Within ML-r2SCAN+rVV10 with HSE06 band edges, the Re(0001)–SnO2(101) interface is found to have an n-type Schottky barrier height of 0.0 eV.